Surrogate-model predictions for possibly hypothetical materials (not calculations)

According to ML-r²SCAN, Sn3 Ta1 Zr12 (Pmmm) has a ħω_p of 2.50 eV.

At the ML-r²SCAN level, Ru4 Sc5 Sm1 (P4/mmm) shows a ħω_p of 4.67 eV.

According to ML-r2SCAN+rVV10, Nb1 Se1 Te1 (P2_1/m) has a ħω_p of 2.71 eV.

According to ML-r²SCAN, Ag1 Ir1 W1 (Imm2) has a ħω_p of 5.82 eV.

According to ML-r²SCAN, Ca5Ti5In5Pd3 (P1) has a ħω_p of 1.36 eV.

According to ML-r²SCAN, Pt1 Ta8 Ti3 (P3m1) has a ħω_p of 2.96 eV.

At the ML-r²SCAN level, MgPd2Au (P4/mmm) shows a ħω_p of 5.94 eV.

At the ML-r²SCAN level, Mo8 Sb1 Si15 (P4mm) shows a ħω_p of 2.39 eV.

At the ML-r²SCAN level, Al8 Na2 Ru3 Th1 Zn9 (R-3m) shows a ħω_p of 3.10 eV.

According to ML-r²SCAN, Au1 Ba1 Sr1 Zn1 (F-43m) has a ħω_p of 4.64 eV.

At the ML-r²SCAN level, Al1 Pd1 Ti2 (P4/mmm) shows a ħω_p of 4.23 eV.

According to ML-r²SCAN, Rh2InPb3 (Fmm2) has a ħω_p of 3.48 eV.

At the ML-r²SCAN level, Ge2 N2 Rh3 Ru1 Sr2 (Cmcm) shows a ħω_p of 2.94 eV.

At the ML-r²SCAN level, Au2 Hg1 Pd9 (P4/mmm) shows a ħω_p of 5.05 eV.

At the ML-r²SCAN level, In4 La1 Rh2 Sr1 (Amm2) shows a ħω_p of 3.68 eV.

At the ML-r²SCAN level, Ba1 Ca9 Sr2 (P4/mmm) shows a ħω_p of 2.65 eV.